Estimated by a model fitted to DFT

ML-HSE06 gives the 1NN complex of Ag at a site normally held by Si with a single Au atom replacing Si in silicon a defect-pair binding energy for Ag_Si(0) + Au_Si(+1) → Ag_Si–Au_Si(+1) of 1.63 eV.
ML-estimated DFT-HSE06 gives a pair made of a missing N atom and a vanadium interstitial in wurtzite GaN (#186) a binding energy (positive if they attract) (between neutral defects) of 2.63 eV.
estimated HSE06 predicts that the Fe_Si-La_Hf pair in zircon-type HfSiO4 has a binding energy of the complex formed via Fe_Si(0) + La_Hf(-1) → Fe_Si–La_Hf(-1) of 0.34 eV.
estimated HSE06 predicts that an interstitial Li atom with substitutional Be on the Si site as its nearest neighbour in 4H-SiC has an equilibrium binding energy at mid-gap of 2.1 eV.